These calculated values have been blurred a little, so none is exact

approximate HSE06 gives a N–Cu defect pair (N$_{O}$–Cu$_{i}$) in monoclinic HfO$_{2}$ (space group P2$_{1}$/c) (remark: the host may rearrange around N_O–Cu_i(+6); N_O–Cu_i(+6) may not be converged; the host may rearrange around N_O(+6); N_O(+6) may not be converged) a binding energy for Fermi level at the host's own trapped hole's level (positive if bound) of -2.39 eV.

approximate HSE06 gives an Al–Si defect pair (Al$_{Hf}$–Si$_{Hf}$) in monoclinic ordered Hf$_{0.5}$Zr$_{0.5}$O$_{2}$ (space group Pc) (ordered alloy) (remark: some electrons of Al_Hf–Si_Hf(-3) may be the host's own) an ε(−1/−3) − E$_{v}$ of 4.74 eV.

approximate HSE06 predicts that a F–F defect pair (F$_{i}$–F$_{i}$) in 4H-SiC (space group P6$_{3}$mc) (remark: the host may rearrange around F_i–F_i(+2)) has a binding energy for F$_{i}^{+1}$ + F$_{i}^{+1}$ → (F$_{i}$-F$_{i}$)$^{+2}$ (positive if bound) of 1.22 eV.

approximate r2SCAN predicts that the Mg–vacancy pair moving on the Al sublattice in wurtzite AlN (space group P6$_{3}$mc) (q = -4) (remark: The guest and the vacancy have formal charges of one sign, so they may repel, and be kept together only by the definition) has an energy barrier for migration within the (0 0 1) plane of 2.23 eV.